Machine-learning estimates, not calculations

orthorhombic Cu2SnTe3(010) on top of trigonal Te(10-10) by ML-estimated r2SCAN+rVV10 (remark: this method failed a lab check: work of separation) -> work of separation 0.47 J m⁻²
hexagonal YSi2(10-10) on top of trigonal Te(10-10) by ML-estimated r2SCAN+rVV10 (remark: this method failed a lab check: work of separation) -> work of separation 0.63 J m⁻²
orthorhombic ZrPtGe(001) on top of rhombohedral TlErS2(0001) by ML-estimated r2SCAN+rVV10 (remark: this method failed a lab check: work of separation) -> work of separation 1.13 J m⁻²
Fm-3m LiBr(110) on F-43m ScAuSn(110) by ML-estimated r2SCAN+rVV10 -> work of separation 0.58 J m⁻²
L12-ordered CuAu3(110) on top of hexagonal Ru(0001) by ML-estimated r2SCAN+rVV10 -> work of separation 3.25 J m⁻²
Rh(001) on TiB(101) (FeB structure) by ML-estimated r2SCAN+rVV10 (remark: this method has passed no lab check, and failed one on pairs that react) -> work of separation 5.33 J m⁻²
Al3Sc(111) on VC(110) (rock salt structure) by ML-estimated r2SCAN+rVV10 (remark: this method has passed no lab check, and failed one on pairs that react) -> work of separation 3.84 J m⁻²
P-3m1 BaMg2As2(0001) on Fd-3m Ge(111) by ML-estimated r2SCAN+rVV10 -> work of separation 1.11 J m⁻²
cubic RbCl(100) on top of monoclinic La2SiO5(100) by ML-estimated r2SCAN+rVV10 -> work of separation 0.57 J m⁻²
tetragonal FePt(101) on top of tetragonal TaAs(001) by ML-estimated r2SCAN+rVV10 -> work of separation 4.81 J m⁻²
hexagonal LiPd(10-10) on top of face-centered cubic Rh(100) by ML-estimated r2SCAN+rVV10 -> work of separation 3.99 J m⁻²
Pm-3m Ti3AlC(111) on P-6m2 GaSe(0001) by ML-estimated r2SCAN+rVV10 (remark: this method failed a lab check: work of separation) -> work of separation 1.24 J m⁻²
hcp Er(10-11) on top of cubic La(111) by ML-estimated r2SCAN+rVV10 -> work of separation 1.9 J m⁻²
hexagonal ZrNi3(10-10) on top of orthorhombic perovskite NaMgF3(010) by ML-estimated r2SCAN+rVV10 (remark: this method failed a lab check: work of separation) -> work of separation 1.15 J m⁻²
tetragonal SnO2(100) on top of rhombohedral KHoS2(10-11) by ML-estimated r2SCAN+rVV10 -> work of separation 0.5 J m⁻²
Fm-3m NdSb(100) on I4/mmm CaO2(001) by ML-estimated r2SCAN+rVV10 (remark: this method failed a lab check: work of separation) -> work of separation 3.9 J m⁻²
tetragonal SrNb4O6(001) on top of B1 LiF(100) by ML-estimated r2SCAN+rVV10 (remark: this method failed a lab check: work of separation) -> work of separation 0.98 J m⁻²
cubic YMg(110) on top of orthorhombic BaCO3(001) by ML-estimated r2SCAN+rVV10 (remark: this method failed a lab check: work of separation) -> work of separation 1 J m⁻²
body-centered cubic Nb(110) on top of cubic antiperovskite Na3OCl(100) by ML-estimated r2SCAN+rVV10 (remark: this method failed a lab check: work of separation) -> work of separation 1.57 J m⁻²
body-centered cubic Na(100) on top of tetragonal CaO2(001) by ML-estimated r2SCAN+rVV10 (remark: this method failed a lab check: work of separation) -> work of separation 0.91 J m⁻²
P4/mmm FePt(101) on P6/mmm TaB2(10-11) by ML-estimated r2SCAN+rVV10 -> work of separation 3.36 J m⁻²
413 MAX phase AlTi4N3(0001) on top of face-centered cubic Au(111) by ML-estimated r2SCAN+rVV10 -> work of separation 4.64 J m⁻²
B1 MgO(100) on top of chalcopyrite AgAlTe2(110) by ML-estimated r2SCAN+rVV10 -> work of separation 0.35 J m⁻²
body-centered cubic K(100) on top of rhombohedral NiBr2(0001) by ML-estimated r2SCAN+rVV10 (remark: this method failed a lab check: work of separation) -> work of separation 0.4 J m⁻²